Properties predicted by machine learning for real and hypothetical materials (not first-principles results):

## VIr3 on GaN(000-1)
ML-r2SCAN with HSE06 band edges results
remark: this method failed a lab check
hole barrier: 2.1 eV